# Machine-learning estimates

Q: What does ML-r2SCAN+rVV10 give for orthorhombic SrCaZnBi2 in Cmc21, orthorhombic?
A: The elastic tensor component C33 is 56 GPa.

Task: estimate the ML-r2SCAN meta-GGA result for Y3Al2Bi9 in Immm.
Answer: elastic tensor component C33 72 GPa

Q: What does ML-r2SCAN+rVV10 give for monoclinic La6ScTe5 in C2/m, monoclinic?
A: The elastic tensor component C33 is 73 GPa.

Q: What does ML-r2SCAN meta-GGA give for trigonal Ca2TiSbTeO9 in P-31c, trigonal?
A: The elastic tensor component C33 is 123 GPa.

Task: estimate the ML-r2SCAN meta-GGA result for tetragonal ordered YIn0.25Al0.75 in P4/mmm, tetragonal.
Answer: elastic tensor component C33 82 GPa

Q: What does ML-r2SCAN meta-GGA give for tetragonal Sr2AgGa7 in P4mm, tetragonal?
A: The elastic tensor component C33 is 109 GPa.

Q: What does ML-r2SCAN+rVV10 and r2SCAN give for orthorhombic Sb2O2(CrO4) in P21212, orthorhombic?
A: The elastic tensor component C33 is 150 GPa.

Q: What does ML-r2SCAN meta-GGA give for hexagonal Y3Sr3CuAuZn in P6/mmm, hexagonal?
A: The elastic tensor component C33 is 54 GPa.

Task: estimate the ML-r2SCAN+rVV10 result for triclinic B2H8ClN5O in P-1, triclinic.
Answer: elastic tensor component C33 44 GPa

Task: estimate the ML-r2SCAN meta-GGA result for tetragonal Ga4ZrZn5 in P4/mmm, tetragonal.
Answer: elastic tensor component C33 137 GPa

Task: estimate the ML-r2SCAN meta-GGA result for monoclinic InAg2Bi3S7 in P21/c, monoclinic.
Answer: elastic tensor component C33 75 GPa

Q: What does ML-r2SCAN meta-GGA give for hexagonal Zr6CuS2 in P-62m, hexagonal?
A: The elastic tensor component C33 is 200 GPa.